Neural-network predictions for materials that may not exist (not simulated directly):

Formula & Space group & System & Method & Remark & Result \\
\hline
Rb$_{3}$FeO$_{3}$ & Cmce & for T = 300 K & ML-r²SCAN+rVV10 & - & tunnelling contribution as a percentage of thermal conductivity 36.1 \\
B-terminated Mo$_{2}$B(001) covered by Re(0001) & - & - & ML-r²SCAN+rVV10 & this method failed a lab check & contact angle θ 51 degrees \\
BaNb$_{2}$O$_{5}$ & C2/c & - & ML-r²SCAN & - & mean sound speed 3.70 km/s \\
SrSi$_{2}$O$_{5}$ & Cmce & for T = 300 K & ML-r²SCAN & - & lattice thermal conductivity 6.4 W/mK \\
Pd$_{3}$P/Si(001) stack, with Pd segregation & - & - & ML-r²SCAN with HSE06 band edges & this method failed a lab check & hole injection barrier 0.50 eV \\
Eu$_{6}$Hf$_{8}$Mg$_{18}$HN$_{3}$ & P1 & - & ML-r²SCAN & - & solar absorptance at zero transmittance 39.1 % \\
Cs2Ba2(CO3)3 & Amm2 & - & ML-HSE06 & - & α$_{el}$ 22.8 Å³ per formula unit \\
AgCd$_{2}$AlO$_{4}$ & I$\bar{4}$2m & - & ML-r²SCAN & - & phonon cut-off frequency ν$_{max}$ 774 cm-1 \\
Bi2O2(SO3) & P1 & - & ML-r²SCAN & - & stiffness coefficient c$_{12}$ 34 GPa \\
Fr(NH$_{3}$)$_{2}$NH$_{2}$ & C222$_{1}$ & - & ML-r²SCAN+rVV10 & - & hole effective mass along [001] 6.1 m_e \\
TaV$_{2}$Al$_{4}$ & I4/mmm & - & ML-r²SCAN & - & lowest volume plasmon energy E$_{p}$ 18.1 eV \\
Co$_{5}$Au & Cm & - & ML-r²SCAN & - & saturation magnetic polarisation J$_{s}$ 1.494 T \\
Cu7Zn3 & C2/m & - & ML-r²SCAN & - & density of states at the Fermi energy 0.269 per eV per atom \\
Ti$_{6}$AlCo$_{6}$Ni$_{2}$Sb$_{18}$ & R3m & - & ML-r²SCAN & - & magnetic moment 0.001 μ_B/atom \\
Fr$_{3}$In$_{2}$Cl$_{9}$ & R$\bar{3}$c & - & ML-r²SCAN and r²SCAN+rVV10 & - & reflectance R (hν < E$_{g}$) 0.071 \\
C17H19N & P-1 & - & ML-r²SCAN+rVV10 & - & DOS effective mass m*$_{DOS}$ (holes) 8.4 m_e \\
KLiTiS3 & C2/c & at 300 K & ML-r²SCAN+rVV10 & - & 50% quantile of the κ$_{L}$-weighted phonon frequency distribution 73.0 cm-1 \\
Rb$_{4}$Ru$_{2}$OF$_{10}$ & I4/mmm & - & ML-r²SCAN shifted to the HSE06 gap & - & direct optical absorption coefficient α at λ = 589 nm 0.1 per μm \\
ZrTcRu$_{7}$O$_{18}$ & P4/mmm & - & ML-r²SCAN & - & magnetic moment 0.001 μ_B/atom \\
AgRuUO$_{6}$ & P$\bar{3}$1c & - & ML-r²SCAN & - & vib. free energy (600 K) -78 meV/atom \\
Ir5Sb2 & C2/m & - & ML-r²SCAN & - & interband part of Im ε(ω) at a photon energy of 1.5 eV 34.5 \\
KRbEu$_{2}$Bi$_{2}$ & P4mm & - & ML-r²SCAN+rVV10 & - & n-type DOS effective mass 0.42 m_e \\
KErZnTe3 & Cmcm & - & ML-r²SCAN+rVV10 & - & vib. free energy (50 K) 17.7 meV/atom \\
NiPt3P2 & Ibam & - & ML-r²SCAN & - & R at λ = 550 nm 47.8 % \\